Machine-learning estimates (not calculations).

Formula & Symmetry & Theory & Absorption cross section per particle volume (C_abs/V) for a small sphere immersed in water, 700 to 1350 nm [μm²/μm³] \\
\hline
HfIn₂ & Cmcm & ML-DFT (r2SCAN) & 4.48 \\